Output of a DFT surrogate for real and hypothetical materials (not first-principles results)

At the ML-r²SCAN level, SnTeSe [C2/m] shows a G-modulus of 12.0 GPa.
At the ML-LDA level, the (1-10) surface of Sc7Ti4N12 [P1] shows a work function of 3.42 eV.
At the ML-RPBE level, YRhMg(101) surface [Pnma, #62] shows a DFT-RPBE CH3 adsorption energy of 0.42 eV.
According to ML-HSEsol, CuCrP2Se6 [P2_1/c, #14] has a static relative permittivity of 10.8.